Estimates from a network trained on simulations for possibly hypothetical materials (not simulated directly):

ML-DFT-r2SCAN gives Ca8Ge7MoO24 (P-1) a predicted bandgap of 0.52 eV. ML-DFT-r2SCAN predicts that double perovskite Sr2TmSbO6 (remark: without LO-TO splitting) has a highest Γ-point phonon frequency of 755 cm^-1. ML-DFT-r2SCAN predicts that RbSnBO3 (P213) has a m_h* of 3.6 m_0. ML-r2SCAN with HSE06's shift gives amorphous As18Sb19S63 (at.%) (remark: a learned potential made the glass; this method failed a lab check) a predicted band gap energy by the Tauc method of 1.96 eV. ML-r2SCAN and HSE06 gives Ca2UH8 (Immm) an ion-clamped dielectric constant of 5.12. ML-DFT-r2SCAN predicts that a neutral Sn vacancy in SnCo13 (C2/m) (μ_Sn at the Sn-rich limit) has a formation enthalpy of 1.46 eV. ML-r2SCAN+rVV10 with HSE06 band edges gives Zn(0001) on La2SiO5(100) (X1 oxyorthosilicate structure) an n-type SBH of 2.53 eV. ML-DFT-r2SCAN predicts that BaAl18Ga18Os11Cl3 (P1) has a predicted bandgap of 0.00 eV.